Machine-learning estimates, not calculations

surrogate HSE06 gives an extra O atom between lattice sites paired with substitutional Bi on the C site at nearest-neighbour distance in 4H-SiC a binding energy at E_F = mid-gap of 0.34 eV.